Rough figures, taken from calculations and perturbed at random.

The approximate r2SCAN result for the energy at the substitutional site in the second Ge atomic layer relative to the main interface site of substitutional Sb on the Ge site at the GaAs/Ge(110) interface (1.46×10¹⁴ per cm²) is about 0.09 eV.
Our approximate r2SCAN estimate of the relative energy when substituting for Ga in the 8th In<sub>0.5</sub>Ga<sub>0.5</sub>P atomic layer (main interface site = 0) for an interfacial Zn impurity occupying the Al, Ga or In site in the In<sub>0.5</sub>Al<sub>0.5</sub>P-on-In<sub>0.5</sub>Ga<sub>0.5</sub>P(001) heterostructure (1.55×10¹⁴ per cm²) is about -0.05 eV.
In the case of Mg in place of Al or Ga at the interface of Al0.5Ga0.5As on GaAs(001) (1.56×10¹⁴ per cm²), the E<sub>rel</sub> (Ga site, Al<sub>0.5</sub>Ga<sub>0.5</sub>As interior, main interface site = 0) from approximate r2SCAN is about 0.05 eV.
In this work, the ΔE vs. main interface site (In site, 3rd atomic layer of InP) for Ga incorporated on Al or In sites at the In<sub>0.5</sub>Al<sub>0.5</sub>As/InP(001) heterojunction interface (1.43×10¹⁴ per cm²) at the approximate r2SCAN level is about -0.07 eV.
Approximate r2SCAN | interstitial Cu at the Al<sub>0.25</sub>Ga<sub>0.75</sub>As/GaAs(001) interface (1.56×10¹⁴ per cm²) | energy of an interstitial in bulk GaAs relative to the main interface site | 0.08 eV
Applied to Al incorporated on Ga or In sites at the In<sub>0.5</sub>Ga<sub>0.5</sub>P/GaAs(001) heterojunction interface (1.56×10¹⁴ per cm²), approximate r2SCAN gives the E<sub>rel</sub> (In site, In<sub>0.5</sub>Ga<sub>0.5</sub>P interior, main interface site = 0) as about -0.02 eV.
Density functional theory with approximate r2SCAN puts the E<sub>rel</sub> (P site, In<sub>0.5</sub>Ga<sub>0.5</sub>P interior, main interface site = 0) for N incorporated on As or P sites at the In<sub>0.5</sub>Ga<sub>0.5</sub>P/GaAs(001) heterojunction interface (1.56×10¹⁴ per cm²) at 0.1 eV.
Estimated energy at the substitutional site in the second Si atomic layer relative to the main interface site for Te in place of Ge or Si at the interface of Si on Si0.75Ge0.25(001) (1.66×10¹⁴ per cm²) (remark: the alloy is an ordered stand-in) (approximate r2SCAN): about 0.02 eV.
With the approximate r2SCAN functional, the energy of an interstitial in bulk Si<sub>0.5</sub>Ge<sub>0.5</sub> relative to the main interface site for H_i at the Si<sub>0.5</sub>Ge<sub>0.5</sub>/Si(111) heterointerface (1.95×10¹⁴ per cm²) (remark: the alloy is an ordered stand-in) works out to about 0.05 eV.
Note on an interfacial B impurity occupying the Al, Ga or In site in the In<sub>0.5</sub>Al<sub>0.5</sub>P-on-In<sub>0.5</sub>Ga<sub>0.5</sub>P(001) heterostructure (1.55×10¹⁴ per cm²): relative energy for Ga-site substitution in the fourth In<sub>0.5</sub>Ga<sub>0.5</sub>P atomic layer (main interface site = 0) with approximate HSE06 is 0.00 eV.
